Neural-network predictions for materials that may not exist (not calculations).

| Formula | Theory | Remark | per-atom formation energy [eV per atom] |
|---|---|---|---|
| amorphous Si12Sb4Te84 | ML-r2SCAN+D3 | a learned potential made the glass | 0.1 |
| melt-quenched amorphous Ge15Si17Ga12S56 | ML-r2SCAN+D3 | a learned potential made the glass | -0.5 |
| amorphous P15Ge7Te78 | ML-r2SCAN+D3 | a learned potential made the glass | 0.1 |
| melt-quenched amorphous As21Ge20Se59 | ML-r2SCAN+D3 | a learned potential made the glass | -0.1 |
| amorphous Ge71Al16La13 oxide | ML-DFT-r2SCAN | a learned potential made the glass | -2.4 |
| melt-quenched amorphous Si0.8Sc0.14La0.06O1.312N0.392 | ML-DFT-r2SCAN | a learned potential made the glass | -2.6 |
| amorphous Sb60Sr40 oxynitride with 18% N | ML-DFT-r2SCAN | a learned potential made the glass | -2.0 |
| melt-quenched amorphous 56SiO2-34.1CaO-9.9Y2O3 (mol%) | ML-DFT-r2SCAN | a learned potential made the glass | -3.3 |
| amorphous Sb77Mg17Al6 oxide | ML-DFT-r2SCAN | a learned potential made the glass | -2.0 |
| melt-quenched amorphous Ge16Si8Se76 | ML-r2SCAN+D3 | a learned potential made the glass | -0.2 |
| amorphous Si72Sr18Mg10 oxide | ML-DFT-r2SCAN | a learned potential made the glass | -3.0 |
| melt-quenched amorphous Ge11Sb7S82 | ML-r2SCAN+D3 | a learned potential made the glass | -0.1 |
| melt-quenched amorphous Si0.65Y0.31Ta0.04O1.333N0.354 | ML-DFT-r2SCAN | a learned potential made the glass | -2.8 |
| melt-quenched amorphous Si0.72La0.23Mg0.05O1.035N0.533 | ML-DFT-r2SCAN | a learned potential made the glass | -2.4 |
| melt-quenched amorphous 52MgO-26SiO2-22SrO (mol%) | ML-DFT-r2SCAN | a learned potential made the glass | -3.0 |
| amorphous Si94Sr6 oxynitride with 27% N | ML-DFT-r2SCAN | a learned potential made the glass | -2.3 |
| melt-quenched amorphous Si0.68Al0.32O1.384N0.304 | ML-DFT-r2SCAN | a learned potential made the glass | -2.6 |
| melt-quenched amorphous Si0.77Y0.16Ti0.07ON0.613 | ML-DFT-r2SCAN | a learned potential made the glass | -2.3 |
| melt-quenched amorphous Sb21Si12Te61Se6 | ML-r2SCAN+D3 | a learned potential made the glass | 0.0 |
| melt-quenched amorphous As30Sb7Se27Te36 | ML-r2SCAN+D3 | a learned potential made the glass | 0.0 |
| amorphous As oxynitride with 28% N | ML-DFT-r2SCAN | a learned potential made the glass | -1.3 |
| melt-quenched amorphous Si0.67Ta0.33O1.74N0.283 | ML-DFT-r2SCAN | a learned potential made the glass | -2.6 |
| melt-quenched amorphous As47Si9Se30S14 | ML-r2SCAN+D3 | a learned potential made the glass | -0.1 |
| melt-quenched amorphous Sb23Ge2Se75 | ML-r2SCAN+D3 | a learned potential made the glass | -0.1 |
| amorphous Si16Se52S32 | ML-r2SCAN+D3 | a learned potential made the glass | -0.2 |
| amorphous Si43Sr33La16Mg8 oxide | ML-DFT-r2SCAN | a learned potential made the glass | -3.2 |
| amorphous As17Te49Sb34 | ML-r2SCAN+D3 | a learned potential made the glass | 0.0 |
| melt-quenched amorphous Si0.68Sr0.32O0.948N0.488 | ML-DFT-r2SCAN | a learned potential made the glass | -2.4 |
| melt-quenched amorphous Ge20Sb36S35Se9 | ML-r2SCAN+D3 | a learned potential made the glass | -0.1 |
| melt-quenched amorphous Ge21As16Se63 | ML-r2SCAN+D3 | a learned potential made the glass | -0.1 |
| melt-quenched amorphous Ta0.92Al0.08O1.419N0.668 | ML-DFT-r2SCAN | a learned potential made the glass | -2.2 |
| amorphous Sb78Y13Sc9 oxide | ML-DFT-r2SCAN | a learned potential made the glass | -2.1 |